{"formula": "NiAl2Se4", "sg": "P-3m1", "xc": "ML-r²SCAN+rVV10 and PBEsol+U", "ε_inf": 7.23}
{"formula": "Y16Mo15O48Te", "sg": "P-1", "case": "(101) surface plane", "xc": "ML-r²SCAN+U", "ionization energy [eV]": 4.17}
{"formula": "InAs0.6875P0.25Sb0.0625/Al0.875Ga0.125As0.6875Sb0.3125 on InP(110)", "xc": "ML-HSE06+SOC", "remark": "this method failed a lab check", "CBM of Al0.875Ga0.125As0.6875Sb0.3125 relative to InAs0.6875P0.25Sb0.0625 [eV]": 0.90}
{"formula": "junction between GaP0.3125Sb0.6875 and AlSb0.125P0.875, strained to Si0.5625Ge0.4375 (001)", "xc": "ML-HSE06+SOC", "remark": "this method failed a lab check", "CBM of AlP0.875Sb0.125 relative to GaSb0.6875P0.3125 [eV]": -0.46}
{"formula": "Rh2In3", "sg": "I4/mmm", "case": "(111) surface plane", "xc": "ML-r²SCAN+rVV10", "E_vac − E_F [eV]": 4.35}
{"formula": "Li7VO6", "sg": "Pna2_1", "case": "(100) surface plane", "xc": "ML-r²SCAN", "ionization energy [eV]": 4.83}
{"formula": "CaZn2Cu2Hg", "sg": "P4/m", "xc": "ML-r²SCAN+rVV10, from the Fermi surface", "average plasma frequency [eV]": 5.99}
{"formula": "Sc2Rh5Si", "sg": "Cmmm", "xc": "ML-r²SCAN", "incompressibility [GPa]": 199}
{"formula": "Pd(111) on ZrC(001) (rock salt structure)", "xc": "ML-r²SCAN+rVV10", "remark": "this method failed a lab check", "W_sep [J m⁻²]": 3.24}
{"formula": "monolayer WSi2N4 on Ni(111)", "xc": "ML-r²SCAN+rVV10", "unrelaxed interfacial cleavage energy [J m⁻²]": 0.51}
{"formula": "Rb2Cu5Te5", "sg": "Cmcm", "case": "(010) surface plane", "xc": "ML-r²SCAN", "surface formation energy [J m⁻²]": 0.18}
{"formula": "ZnAtBr", "sg": "Ima2", "xc": "ML-r²SCAN+rVV10", "hole mass [m₀]": 0.99}
{"formula": "KY2CuTeSe3", "sg": "Cmcm", "case": "yttrium vacancy (Vac_Y) diffusion, ion charge: 1, path: the easiest", "xc": "ML-r²SCAN+rVV10 on a learned potential's paths", "migration barrier [eV]": 1.64}
{"formula": "defect chalcopyrite mercury indium selenide", "case": "(110) surface plane, from the bulk band edges", "xc": "ML-HSE06", "ionization energy [eV]": 6.39}
{"formula": "cubic C(100) on cubic TiCoSb(110)", "xc": "ML-r²SCAN+rVV10", "remark": "this method failed a lab check", "W_sep [J m⁻²]": 4.00}
{"formula": "AuRhSnS3", "sg": "Cmcm", "xc": "ML-r²SCAN+rVV10", "elastic shear modulus [GPa]": 27.1}
{"formula": "Fe3Ge2", "sg": "R-3m", "case": "(20-25) surface plane", "xc": "ML-r²SCAN+rVV10", "E_vac − E_F [eV]": 4.69}
{"formula": "melt-quenched amorphous Hf-La-Si-O-N (cation ratio Hf:La:Si = 77:13:10, N/(N+O) = 0.44)", "xc": "ML-r²SCAN+rVV10", "remark": "a learned potential made the glass", "formation energy E_f [eV/atom]": -2.76}
{"formula": "KNaPb2Cl6", "sg": "R3", "xc": "ML-r²SCAN+rVV10", "electron band mass [m₀]": 1.27}
{"formula": "Ta6GeBi", "sg": "P-3m1", "xc": "ML-r²SCAN", "formation energy from the elements [eV/atom]": 0.03}
{"formula": "Fm-3m Co2FeAl(110) on Fm-3m RbI(110), fit 4", "xc": "ML-r²SCAN+rVV10 with HSE06 band edges", "remark": "this method failed a lab check", "Φ_Bn [eV]": 1.58}
{"formula": "cubic Ag3PO4(110) on tetragonal ZrO2(100)", "xc": "ML-r²SCAN+rVV10", "remark": "this method failed a lab check", "W_sep [J m⁻²]": 1.51}
{"formula": "AlAs0.25P0.75/Al0.6875Ga0.3125As0.625P0.375 on In0.25Al0.75As(001)", "xc": "ML-HSE06+SOC", "remark": "this method failed a lab check", "CBM of Al0.6875Ga0.3125As0.625P0.375 relative to AlAs0.25P0.75 [eV]": 0.28}
{"formula": "chalcopyrite magnesium germanium phosphide", "case": "Sb_Ge", "xc": "ML-HSE06", "remark": "further charges may be stable", "ε(+/0) − E_v [eV]": 1.76}